At the ML-DFT-r2SCAN level, triclinic Rb6CuGe2O8 (space group P-1, triclinic) (absolute temperature 300 K) shows a frequency below which heat is carried (90%) of 184 cm-1.